Machine-learning estimates, not calculations

| crystal | functional | remark | work of separation [J/m²] |
|---|---|---|---|
| Pnma Co2Si(100) on P-6m2 ZrTe(11-20) | surrogate r2SCAN+rVV10 | - | 3.48 |
| rhombohedral Ba₂NF (0001)/rhombohedral NaHoS₂ (0001) junction | surrogate r2SCAN+rVV10 | - | 0.54 |
| hexagonal NiSb (101̄0)/cubic TiC (100) junction | surrogate r2SCAN+rVV10 | - | 1 |
| Cu3Au(111) on LiF(110) (rock salt structure) | surrogate r2SCAN+rVV10 | this method failed a lab check: a work of adhesion's change between two substrates | 0.54 |
| cubic NbO (100)/CsCl-type YbIn (100) junction | surrogate r2SCAN+rVV10 | - | 2.6 |
| orthorhombic antiperovskite Ba₃GeO (010)/cubic CaO (100) junction | surrogate r2SCAN+rVV10 | - | 0.61 |
| SnO2-terminated cubic perovskite-type BaSnO₃ (001) covered by Ga (010) | surrogate r2SCAN+rVV10 | this method failed a lab check: a work of adhesion's change between two substrates | 1.63 |
| tetragonal W₂B (001)/tetragonal InGaP₂ (001) [zincblende (100)] junction | surrogate r2SCAN+rVV10 | this method failed a lab check: work of separation | 3.68 |